A fitted model's guesses for real and hypothetical materials (not simulated directly)

[ML-DFT-r2SCAN] ScTl7Cu21Au3 (space group Pm-3m): position of the reflectivity dip = 478 nm